Machine-learning estimates, not calculations

| Formula | Method | Work of separation [J/m²] |
|---|---|---|
| Au(110) (Fm-3m)/HfC(100) (Fm-3m) interface | ML-predicted r²SCAN+rVV10 | 2.2 |